Estimated by a model fitted to DFT

When YGa$_{2}$ (10-11) [P6/mmm] on a Ti$_{5}$Se$_{4}$ (100) [I4/m] substrate is calculated with ML-predicted r²SCAN+rVV10, the work of separation is 1.1 J m⁻².
When WC (11-20) [P-6m2] on a ZrSi (001) [Cmcm] substrate is calculated with ML-predicted r²SCAN+rVV10, the work of separation is 4.5 J m⁻².